Predictions of a model fitted to DFT for materials that may not exist.

[ML-r2SCAN] amorphous SiO2/HfO2 with an oxide layer of 50% P and 50% Y (remark: a learned potential made the glass; this method failed a lab check; the HfO2 is largely crystalline): ΔVt = -0.33 V